In place of calculations or measurements, all entries below give a machine-learned model's estimate of what the named method would yield. Some random noise has been added.

The short answer is that the ML-estimated HSE06 pairwise binding energy for the Cd-on-Si substitution paired with the Al_i defect at nearest-neighbour distance in Si (Fd-3m) (remark: all defects neutral) is 2.2 eV.
With the ML-estimated HSE06 functional, the defect-pair binding energy for the first-neighbour pair formed by the W-on-Ge substitution and W substituting for Ge in germanium (remark: all defects neutral) works out to 1.4 eV.
Method: ML-estimated HSE06; property: trapping energy (energy released when the neutral cluster binds one more neutral interstitial); structure: the complex formed when a single Pt interstitial joins the dopant-decorated vacancy In2V in germanium; value: 3.3 eV.
[ML-estimated HSE06] The binding energy for one Ni atom in an interstitial position in the first coordination shell of an interstitial Ni atom in Si (Fd-3m) (remark: all defects neutral) is 0.6 eV.
For interstitial Li directly beside Al at a site normally held by Si in SiGe (F-43m) (remark: all defects neutral), the ML-estimated HSE06 pairwise binding energy is 1.5 eV.
With ML-estimated HSE06, the interstitial trapping energy (energy before capture minus energy after, neutral charge states throughout) for the complex formed when the Nb interstitial joins a single Sn4V defect in Si is 1.6 eV.
The ML-estimated HSE06 number for the binding energy (energy released when two neutral defects form a neutral pair) of a pair of adjacent defects in SiGe (F-43m) comprising Sr substituting for Ge and an interstitial Ru atom is about 2.7 eV.
What does ML-estimated HSE06 give for the trap binding energy (last interstitial only, all species neutral, positive if trapped) of an interstitial Li atom bound to a dopant-vacancy complex of composition Sn2V in Si (Fd-3m)? 0.9 eV.
The ML-estimated HSE06 number for the pairwise binding energy of the first-neighbour pair formed by one Bi atom in place of a host Ge atom and Bi on the Ge sublattice in germanium (remark: all defects neutral) is 0.3 eV.
For one Ta atom in an interstitial position attached to the vacancy-dopant cluster Se3V in silicon, the trap binding energy (last interstitial only, all species neutral, positive if trapped) at the ML-estimated HSE06 level of theory is about 1.6 eV.
With the ML-estimated HSE06 functional, the total binding energy (energy released on assembling the neutral cluster from isolated neutral defects) for a single InNV defect in Ge (Fd-3m) works out to 2.8 eV.
For the cluster binding energy (isolated neutral vacancy and dopants minus the neutral cluster) of a vacancy whose nearest neighbours include two C and two Mg in germanium, ML-estimated HSE06 yields 1.66 eV.
Note on Cu at a site normally held by Ge directly beside Co on a host lattice site in Ge (Fd-3m) (remark: all defects neutral): pair binding energy with ML-estimated HSE06 is 0.1 eV.
Going by ML-estimated HSE06, the binding energy of the added interstitial for the complex formed when the Zn_i defect joins the dopant-decorated vacancy N4V in silicon (remark: all defects neutral) should be 1.73 eV.
In ML-estimated HSE06, the overall binding energy associated with the dopant-decorated vacancy SSi2V in Ge (Fd-3m) (remark: all defects neutral) is 1.7 eV.
Q: What is the ML-estimated HSE06 pair binding energy (neutral charge states, negative if unbound) for one Mn atom in an interstitial position next to Li at a site normally held by Si in SiGe? A: 2.5 eV.
For the interstitial-to-cluster binding energy for the vacancy-dopant cluster N4V in silicon after capturing interstitial Ni (remark: all defects neutral), the ML-estimated HSE06 value is 0.8 eV.
